Values estimated by a neural network for materials that may not exist.

Crystal  Space group  System  Method  Remark  Result
Ru(101̄0)–1L α-In₂Se₃ (tetrahedral In down) interface  -  -  ML-r2SCAN+rVV10  -  unrelaxed W_sep 4.3 J/m2
Cu(110) contact on CaAl₄O₇(110), fit 2  -  -  ML-r2SCAN+rVV10 with HSE06 band edges  this method failed a lab check  electron barrier height 2.3 eV
Ca₉Ge₂Sb₂PdAu₇  #119  -  ML-r2SCAN  -  Drude plasma frequency 2.6 eV
diamond(110)/LaPd₅ interface  -  -  ML-r2SCAN with HSE06 band edges  this method failed a lab check  electron barrier height 4.0 eV
Mg₄Ta₂WO₁₂  #17  -  ML-r2SCAN  without LO-TO splitting  ω_max(Γ) 901 cm^-1
Gd4NCl6F3  R-3c  -  ML-r2SCAN, without spin-orbit coupling, over all directions  -  average electron effective mass 27 m_0
Zn₄TeS₃  #156  -  ML-r2SCAN+rVV10  -  shear modulus G 31 GPa
Si₂H₂Se₃  #169  selenium vacancy hopping, ion charge: -2, path: the easiest  ML-HSE06 on a learned potential's paths  -  migration barrier 0.9 eV
amorphous Al51Ga49 oxynitride with 33% N  -  -  an ML model of a learned potential  -  mass density 3.7 g cm⁻³
graphite–1L GaSe interface  -  -  ML-r2SCAN+rVV10 with HSE06 band edges  this method failed a lab check  electron barrier height 1.2 eV
octalithium plumbate  #148  -  ML-r2SCAN  -  ε_∞ 3.4
molybdic oxide  #11  nitrogen atom occupying an oxygen lattice site (N_{O})  ML-DD-RSH-CAM  further charges may be stable  charge-state transition level (0/−) referenced to the VBM 2.9 eV
NdScCr₂B₈  #38  -  ML-r2SCAN  -  bulk modulus 201 GPa
SrCdAl₄  #63  (011) face  ML-r2SCAN  -  work function 3.5 eV
barium aluminosilicate  #93  -  ML-r2SCAN  -  valence-band hole effective mass 10 m_0
Co₂NiSi₂  #71  (112) face  ML-BEEF-vdW, on RPBE's structures  -  energy of adsorption E_ad of hydrogen at the BEEF-vdW level -0.4 eV
BiY3Te2  P3m1  neutral Te vacancy, Te-rich  ML-r2SCAN+rVV10  -  energy of formation 4.2 eV
Al-Si-La-O-N glass (cation ratio Al:Si:La = 43:44:13, N/(N+O) = 0.28)  -  -  ML-r2SCAN+rVV10  a learned potential made the glass  formation energy -2.6 eV per atom
crystalline WSc on Al₂O₃  -  -  ML-r2SCAN  a learned potential made the glass; this method failed a lab check  effective workfunction Φ_eff 3.5 eV
Sr3Mg2CdZn3Sb6  Pnma  (201) surface  ML-r2SCAN+rVV10  -  E_vac − E_VBM 3.9 eV
OsSb₂Se  #14  -  ML-HSE06  -  estimated bandgap 0.7 eV
AgCo₂AsS₄  #121  (001) face  ML-r2SCAN+rVV10  -  E_vac − E_VBM 5.4 eV
La2NiZn3  Pmm2  -  ML-r2SCAN  -  estimated bandgap 0.0 eV
P21/m ZrS3(001) on P63/mmc YSF(0001)  -  -  ML-r2SCAN+rVV10 with HSE06 band edges  -  VBM of the film relative to the substrate -0.2 eV
double-layer CrSe₂  -  -  ML-r2SCAN+rVV10  this method failed a lab check  work of adhesion 0.44 J/m2
TiNiTeO₆  #149  at T = 300 K  ML-r2SCAN+U  -  isotopically pure lattice thermal conductivity 9 W/m-K
Mg3Cr2Ge3O12  Ia-3d  -  ML-r2SCAN+U and HSE06  -  static k value 15
Pt3Pd on amorphous HfO2 with 2 O/nm² between them  -  -  ML-r2SCAN  a learned potential made the glass  rigid work of separation 1.9 J/m2
PtSc₂O₂  #141  -  ML-r2SCAN  -  valence-band hole effective mass 0.4 m_0
film of MgAl₂O₄(100) on CdGeAs₂(100)  -  -  ML-r2SCAN+rVV10  this method failed a lab check  interfacial work of separation 1.4 J/m2
junction between InₓAl₁₋ₓAs (x = 0.6875) and GaAs₁₋ₓSbₓ (x = 0.875) (substrate: GaAs₀.₄₃₇₅Sb₀.₅₆₂₅(001))  -  -  ML-HSE06+SOC  this method failed a lab check  VBM of the first layer relative to the second layer -0.8 eV
Re₂AlSi₂  #139  -  ML-r2SCAN  -  bulk modulus 244 GPa